At the ML-r2SCAN+rVV10 level, P63/mmc NiSb(10-10) on P-62m TaN(10-10) (remark: this method failed a lab check) shows an ideal work of separation of 2.41 J m-2.
According to ML-r2SCAN with hybrid band edges, amorphous CaO on 4H-SiC (remark: a learned potential made the glass; this method failed a lab check) has a CBO (barrier for electrons) of -0.60 eV.
According to ML-r2SCAN+rVV10, Mg2(SeH)Cl (P21/m) has a CBM effective mass of 0.53 mₑ.
According to ML-HSE06, a neutral S vacancy defect (VS) in Ag2MgSiS4 (Pmn21) (under sulfur-rich conditions) has a formation energy of 2.63 eV.
According to an ML model of a dielectric-dependent hybrid with spin–orbit coupling, LaScO3/CaSnO3 on SrZr0.25Ti0.75O3(001) (remark: this method failed a lab check) has a valence band offset Ev(first layer) − Ev(second layer) of 0.84 eV.
According to ML-r2SCAN, TiTeS (Imma) has a formation energy per atom of -1.16 eV per atom.
At the ML-r2SCAN+rVV10 level, amorphous HfAlZrLaON (19.4 at.% Hf, 9.5 at.% Al, 5.1 at.% Zr, 2.6 at.% La, 55.8 at.% O and 7.6 at.% N) (remark: a learned potential made the glass) shows an energy of formation of -3.35 eV per atom.
At the ML-r2SCANh level, AlB3S6 (Ima2) shows an electronic contribution to the dielectric constant of 4.94.
At the ML-r2SCAN+rVV10 with HSE06 band edges level, a Co(0001) coating on andalusite-type Al2SiO5(001) shows a Schottky barrier Φn of 3.65 eV.
According to ML-r2SCAN, Rb4Sr2ZrNbO7N (Pc) has an ε∞ (r2SCAN) of 3.50.
According to ML-r2SCAN+rVV10, amorphous Se-Ge-As (38 at.% Ge and 6 at.% As, balance Se) (remark: a learned potential made the glass) has a material density of 4.50 g/cm³.
According to ML-r2SCAN, dicalcium ruthenate (Pbca) has a formation energy per atom of -2.37 eV per atom.